Machine-learning estimates (not calculations)

Sr2YCd4Pd4 (Cmmm) by ML-DFT (r2SCAN) => predicted VBM–CBM gap 0.00 eV
Ca3 Mg1 O11 S2 Zn1 (P-1, No. 2), (1-10) surface by ML-r2SCAN+rVV10 => γ_surf 0.97 J m⁻²
Cs2NaLaSb2 (Ibam) by ML-r2SCAN+rVV10 => ΔE_f -0.91 eV/atom
GdGaO3(100) (Pnma) grown on SrMg2As2(0001) (P-3m1) by ML-r2SCAN+rVV10 with HSE06 band edges (remark: 4f levels left out) => VBM of the film relative to the substrate -3.53 eV